Estimates only: a machine-learned model predicted what each named method would give, and no value below is a calculation or measurement. Some random noise has been added.

For the Nb(110)/Pb-ended tetragonal perovskite-type PbTiO3(100) interface after the addition of 4.6 atoms/nm² of H (remark: this method failed a lab check: a work of adhesion's change between two substrates), we find the ML-estimated r2SCAN+rVV10 relaxed adhesion energy (work per area to split the interface, minimized over which surface keeps the impurity) to be 1.09 J/m2.
ML-estimated r2SCAN+rVV10 | the Ag(111)/rutile-type RuO2(110) interface after the addition of Si at 4.3 atoms per nm² (remark: this method has passed no lab check, and failed one on pairs that react) | film-substrate work of separation (including relaxation, with the impurity remaining on the surface where it is more stable) | about 1.2 J/m2
[ML-estimated r2SCAN+rVV10] The relaxed work of separation (impurity left on the energetically preferred surface) for Co(0001) deposited over Cl at an areal density of 9.7 nm^-2 on molybdenum disilicide-type WSi2(001) (remark: this method has passed no lab check, and failed one on pairs that react) is 0.81 J/m2.
[ML-estimated r2SCAN] The separation energy per unit area (after relaxation, impurity kept on the side that minimizes the energy) for a layer of Ta(110) on a substrate of tetragonal zirconia-type ZrO2(001) with F at 0.50 monolayer coverage sandwiched between them (remark: not checked against measurements) is about 1.23 J/m².
For Cu(111) on La2SiO5(100) (X1 oxyorthosilicate structure) with 7.6 C atoms per square nanometre trapped beneath the film (remark: not checked against measurements), we find the ML-estimated r2SCAN relaxed work of separation (impurity left on the energetically preferred surface) to be 0.2 J/m2.
Q: What is the ML-estimated r2SCAN work of separation (relaxed separated slabs minus the joined interface, per unit area, with the impurity on its preferred side) for a layer of Cu(111) on a substrate of Cu2O(111) (cuprite structure) with 9.7 Ti atoms per square nanometre sandwiched between them (remark: not checked against measurements)? A: about 1.7 J/m².
We report the ML-estimated r2SCAN+rVV10 relaxed adhesion energy (work per area to split the interface, minimized over which surface keeps the impurity) for Mo-ended A15-type Mo3Si(110) coated with TiN(001), with B impurities at 6.0e14 cm⁻² at the boundary (remark: this method has passed no lab check, and failed one on pairs that react) as 2.3 J/m2.
According to ML-estimated r2SCAN, the work of adhesion (energy per area to part the interface into relaxed surfaces, leaving the impurity where the energy is lower) for the Ni(111)/tetragonal zirconia-type ZrO2(001) junction incorporating 1.3e15 F atoms per square centimetre (remark: not checked against measurements) equals 0.20 J/m².
[ML-estimated r2SCAN+rVV10] The relaxed adhesion energy (work per area to split the interface, minimized over which surface keeps the impurity) for a layer of Ta(110) on a substrate of rhombohedral trifluoride-type AlF3(10-10) with a sheet density of 1.0e15 Ti atoms per cm² sandwiched between them (remark: this method failed a lab check: a work of adhesion's change between two substrates) is about 1.9 J/m².
For Cr(110) deposited over Si impurities at 7.9e14 cm⁻² on ZrN(110) (rock salt structure) (remark: not checked against measurements), the ML-estimated r2SCAN separation energy per unit area (after relaxation, impurity kept on the side that minimizes the energy) is 3.1 J/m².
Within ML-estimated r2SCAN, the work of separation after relaxation for an overlayer of Mo(110) on rock salt-type NbC(001) with 7.0 atoms/nm² of C at the buried interface (remark: not checked against measurements) comes to 2.7 J/m².
ML-estimated r2SCAN predicts the interfacial work of separation (both surfaces relaxed, impurity retained by the one that binds it more strongly) for AlF3(10-10) (rhombohedral trifluoride structure) covered first with 8.3 atoms/nm² of Mg and then with Ga(010) (remark: not checked against measurements) to be 0.9 J/m2.
In the case of Ce(001) deposited over 6.2 atoms/nm² of S on Ta2C(01-12) (anti-CdI2 structure) (remark: this method has passed no lab check, and failed one on pairs that react), the relaxed work of separation from ML-estimated r2SCAN+rVV10 is 2.5 J/m².
Within ML-estimated r2SCAN, the relaxed separation work (lower of the values for leaving the impurity on the film or on the substrate) for the interface between Sb(0001) and fluorite-type SrF2(111) containing Cl at 10.8 atoms per nm² (remark: not checked against measurements) comes to about 0.1 J/m2.
For reference, the ML-estimated r2SCAN relaxed work of separation for Sn(100) in contact with Mo-ended SrMoO3(001) (cubic perovskite structure) across an interface containing 4.2e14 O atoms per square centimetre (remark: not checked against measurements) is 0.32 J/m2.
The interfacial work of separation (both surfaces relaxed, impurity retained by the one that binds it more strongly) for an overlayer of Ga(010) on B-type pentoxide-type Nb2O5(111) with 6.0e14 H atoms per square centimetre at the buried interface (remark: not checked against measurements), according to ML-estimated r2SCAN, is 0.3 J/m².
The predicted relaxed interfacial work of separation for V(110) deposited over 3.7e14 atoms/cm² of Cl on rutile-type TiO2(100) (remark: not checked against measurements), using ML-estimated r2SCAN, is 1.2 J/m².
The ML-estimated r2SCAN+rVV10 prediction for the relaxed film-substrate work of separation of Cr(110) deposited over 7.7 atoms of F per square nanometre on TiB(210) (FeB structure) (remark: this method has passed no lab check, and failed one on pairs that react) is 1.6 J/m2.
